Rough figures, taken from calculations and perturbed at random.

Within approximate HSE06, the metastable charge-state transition level (1+/0) referenced to the VBM for P on N's site next to interstitial F in wurtzite GaN (P63mc) comes to about 1.34 eV.
Method: approximate r2SCAN (Ansatz, mesh ang: 48); property: E_seg per defect; structure: a Σ5(100) twist grain boundary in Co with F at interstitial site 3, substitutional N at the open site and substitutional B at the compressed site; value: -1.51 eV.
For an O monovacancy neighboring Zn at the Sn position (V(O)–Zn(Sn)) in rutile SnO2 (No. 136), the approximate HSE06 binding energy Eb for neutral pair from neutral constituents (> 0 is attractive) is about 5.70 eV.
Approximate HSE06 predicts the binding energy Eb for p-type limit, EF = Ev (> 0 is attractive) for Hf on In's site next to a vacancy of In in InGaZnO4 (P2/m, an ordered alloy) (remark: the host may rearrange around Hf_In–v_In(+1); Hf_In–v_In can rearrange into a lower defect; the host may rearrange around v_In(0)) to be about 0.4 eV.
The binding energy Eb for Al(Hf)¹⁻ + C(O)¹⁺ → (Al(Hf)–C(O))⁰ (> 0 is attractive) that approximate HSE06 assigns to C at the O position neighboring Al at the Hf position (C(O)–Al(Hf)) in ordered Hf0.5Zr0.5O2 (No. 7, ordered alloy structure) is about 1.09 eV.
Based on approximate r²SCAN, the energy change on moving the impurity from bulk germanium to the interface for interstitial Cu at the Ge/Si(001) interface (2D concentration of 1.69×10¹⁴ atoms per cm²) (remark: another sort of site lies lower) is estimated at -0.5 eV.
For P at the Si position (P(Si)) in β-Si3N4 (remark: some electrons of P_Si(-3) may be the host's own), the metastable charge-state transition level (2-/3-) under the CBM at the approximate HSE06 level of theory is 1.06 eV.
Approximate r2SCAN+rVV10 with HSE06 band edges puts the electron barrier from MoO3 into In2Se3-oct for 1L-In2Se3-oct/1L-MoO3 (remark: unreliable, as it has next to no gap) at 1.17 eV.
Based on approximate r2SCAN+rVV10 with HSE06 band edges, the hole barrier from CdSe into Ge2Sb2Te5 for a film of hexagonal CdSe(10-10) on trigonal Ge2Sb2Te5(0001) is estimated at -1.1 eV.
